Estimates for ideal, clean interfaces

Formula; Method; Work of separation W_sep [J m⁻²]
Pnma Ni2Si(001) on P63/mmc Mg(10-11); ML-r2SCAN+rVV10; 3.14
SrZrN2(10-14)/cubic CdS(110) stack; ML-r2SCAN+rVV10; 0.81
Ta5Si3(110)/SrHg(110) stack; ML-r2SCAN+rVV10; 2.13
Pnnm In4Se3(010) on I4/mmm SnF4(001); ML-r2SCAN+rVV10; 0.25